A fitted model's guesses for real and hypothetical materials:

crystal  space group  theory  result
CaZrN2  R-3m  ML-r²SCAN  static dielectric constant κ 80
Au(001)/rutile-type MgF2(101) interface  -  ML-r2SCAN+rVV10 with HSE06 band edges  electron barrier height 3.8 eV